Properties predicted by machine learning for materials that may not exist.

[ML-PBEsol] bismuth antimonide BiSb3 (space group Cm), (0 0 1) surface: γ_surf = 0.28 J/m^2
[ML-RPBE] In3B4 (space group Pmmm), (011) surface: Ead of N using RPBE = 0.12 eV
[ML-r²SCAN] Cu (space group Fm-3m), dilute Cr solute: ΔH_sol (elemental solute reference) = 0.62 eV
[ML-r²SCAN+rVV10] cadmium iron bismuth selenide Cd2Fe3Bi10Se20 (space group P2): estimated energy band gap = 0.39 eV
[ML-r²SCAN] intermetallic Co2Rh2Ag (space group P4/mmm): plasma frequency = 5.80 eV
[ML-r²SCAN] Ti3Mo on amorphous HfSiO4 (remark: a learned potential made the glass; this method failed a lab check): effective work function of the metal on the dielectric = 3.97 eV
[ML-r²SCAN+rVV10] titanium tin iridium selenide Ti3Sn4IrSe14 (space group Pmm2): formation energy per atom = -0.74 eV atom⁻¹
[ML-r²SCAN] monoclinic double perovskite Sr2SmNbO6(1 0 -2) surface: γ_surf = 1.11 J/m^2
[ML-HSE06] melt-quenched amorphous Ta0.66Si0.34O2.029N0.201 (remark: a learned potential made the glass): estimated Eg including tail states = 4.07 eV
[ML-r²SCAN+rVV10] melt-quenched amorphous Bi57Te24Se19 (remark: a learned potential made the glass): gravimetric density = 7.04 g/cm³
[ML-r²SCAN+rVV10] molybdenum dioxide (010) with a tin(100) overlayer (remark: this method failed a lab check): ideal work of separation = 0.62 J/m^2
[ML-r²SCAN+rVV10] melt-quenched amorphous Si0.94Ta0.06O0.589N0.961 (remark: a learned potential made the glass): per-atom formation energy = -1.70 eV atom⁻¹
[ML-r²SCAN with HSE06 band edges] strontium orthogermanate (space group P21/c), Ge self-interstitial, Δμ at the growth limit of lowest defect ΔHf (remark: further charges may be stable): formation energy for EF in the middle of the band gap = 3.14 eV
[ML-r²SCAN] K2SbCl6(1 1 1) surface (space group I41/amd): γ_surf = 0.09 J/m^2
[ML-r²SCAN with hybrid band edges] amorphous La0.5Sc0.5O0.91N0.39 on 4H-SiC (remark: a learned potential made the glass; this method failed a lab check): electron injection barrier = -0.07 eV
[ML-r²SCAN+rVV10] KNaAgSb (space group P21/m): isotopically pure average lattice thermal conductivity at 300 K (r2SCAN, BTE) = 1.17 W/m-K